Estimated by a model fitted to DFT

compound & theory & remark & ideal work of separation [J/m^2] \\
\hline
cubic Na$_3$OCl(100) on a tetragonal Ba$_2$HfS$_4$(001) substrate & ML-estimated r2SCAN+rVV10 & - & 0.65 \\
film of ruthenium aluminide (110) on O-ended PtCoO$_2$(0001) & ML-estimated r2SCAN+rVV10 & this method has passed no lab check, and failed one on pairs that react & 3.62 \\
hexagonal sodium antimonide (10-10) on a rhombohedral Sb$_2$TeSe$_2$(0001) substrate & ML-estimated r2SCAN+rVV10 & - & 0.32 \\
film of vanadium(110) on rutile-structured silica(110) & ML-estimated r2SCAN+rVV10 & this method failed a lab check: a work of adhesion's change between two substrates & 2.11 \\